Estimates from a network trained on simulations for materials that may not exist

When Pb (111) on a CuAl2-type Mo2B (101) substrate is calculated with ML-r²SCAN+rVV10 (remark: this method failed a lab check), the work of separation is 2.4 J/m².
We ran ML-r²SCAN+rVV10 on Al3Sc (111) on a Ca-terminated orthorhombic perovskite-type CaZrO3 (010) substrate (remark: this method failed a lab check) and found that its work of separation is 1.2 J/m².
We ran ML-r²SCAN+rVV10 on Mg (0001) on a scheelite-type CaWO4 (112) substrate (remark: this method failed a lab check) and found that its work of separation is 0.7 J/m².
When CoAl (110) on a CrB-type TaB (111) substrate is calculated with ML-r²SCAN+rVV10 (remark: this method failed a lab check), the work of separation is 4.3 J/m².